Machine-learning estimates, not calculations

Crystal, Method, Remark, Work of separation W_sep [J m-2]
Ti2AlN(10-10) (P6_3/mmc)/NiSb2(101) (Pnnm), surrogate r2SCAN+rVV10, -, 1.49
F-43m GaN(110) on Pnnm In4Te3(010), surrogate r2SCAN+rVV10, -, 0.64
LaPd3(110) (Pm-3m)/TiAl(110) (P4/mmm), surrogate r2SCAN+rVV10, -, 3.56
P63/mmc BN(0001) on Fm-3m CsF(100), surrogate r2SCAN+rVV10, -, 0.22
Cmcm VB(010) on Fd-3m MgSc2S4(100), surrogate r2SCAN+rVV10, this method failed a lab check: work of separation, 1.82
I4/mmm NbGa3(101) on P42/mnm MoO2(001), surrogate r2SCAN+rVV10, -, 1.72
ScPO4(110) (I4_1/amd)/MgTiO3(01-12) (R-3), surrogate r2SCAN+rVV10, -, 0.91
MoB2(10-11) (R-3m)/Sn(110) (I4_1/amd), surrogate r2SCAN+rVV10, -, 2.67